# Properties predicted by machine learning for possibly hypothetical materials (not calculations)

Compound	Space group	Case	Functional	Result
CdScPO5 (10-10) surface	P3221	from the bulk band edges	ML-hybrid DFT (HSE06)	CBM depth below vacuum 3.52 eV
Sn3Hf2O	C2/m	-	ML-DFT (r2SCAN)	B/G ratio 2.10
FrRbAgBr3	P21/m	-	ML-r2SCAN+rVV10 shifted to the HSE06 gap	direct absorption onset at α = 1 μm⁻¹ 3.80 eV
Ta2N2Rh	P4/mbm	-	ML-DFT (r2SCAN)	colour parameter L* 75.2